Machine-learning estimates, not calculations

{"formula": "TiAl3(001) (I4/mmm)/Tm(10-10) (P63/mmc) junction", "xc": "ML-estimated r²SCAN+rVV10", "work of separation [J/m²]": 2.86}
{"formula": "Ca(111) (Fm-3m)/Ge(100) (Fd-3m) junction", "xc": "ML-estimated r²SCAN+rVV10", "remark": "this method failed a lab check: work of separation", "work of separation [J/m²]": 2.63}
{"formula": "O-terminated PdCoO2(0001) covered by W(110)", "xc": "ML-estimated r²SCAN+rVV10", "remark": "this method has passed no lab check, and failed one on pairs that react", "work of separation [J/m²]": 4.35}
{"formula": "NbIr3(100) (Pm-3m)/Cu2ZnSnS4(100) (I-4) junction", "xc": "ML-estimated r²SCAN+rVV10", "remark": "this method failed a lab check: work of separation", "work of separation [J/m²]": 3.04}
{"formula": "ZnTe(110) (F-43m)/Si(110) (Fd-3m) junction", "xc": "ML-estimated r²SCAN+rVV10", "work of separation [J/m²]": 1.26}
{"formula": "SrPd2(111) (Fd-3m)/BiTaO4(010) (Pnna) junction", "xc": "ML-estimated r²SCAN+rVV10", "remark": "this method failed a lab check: work of separation", "work of separation [J/m²]": 2.58}
{"formula": "TiN(100) (Fm-3m)/PrB6(111) (Pm-3m) junction", "xc": "ML-estimated r²SCAN+rVV10", "work of separation [J/m²]": 1.16}
{"formula": "Pb2ZrTiO6(110) (I4mm) [perovskite (100)]/CaZrO3(010) (Pnma) junction", "xc": "ML-estimated r²SCAN+rVV10", "work of separation [J/m²]": 2.91}
{"formula": "SrSn2As2(0001) (R-3m)/AuSn(10-10) (P63/mmc) junction", "xc": "ML-estimated r²SCAN+rVV10", "work of separation [J/m²]": 0.71}
{"formula": "P6/mmm TiB2(10-11) on P21/m TiS3(001)", "xc": "ML-estimated r²SCAN+rVV10", "remark": "this method failed a lab check: work of separation", "work of separation [J/m²]": 1.74}
{"formula": "AuSn(10-11) (P63/mmc)/BiF3(010) (Pnma) junction", "xc": "ML-estimated r²SCAN+rVV10", "remark": "this method failed a lab check: work of separation", "work of separation [J/m²]": 0.45}
{"formula": "Li(110) on WSi2(110) (molybdenum disilicide structure)", "xc": "ML-estimated r²SCAN+rVV10", "remark": "this method has passed no lab check, and failed one on pairs that react", "work of separation [J/m²]": 1.98}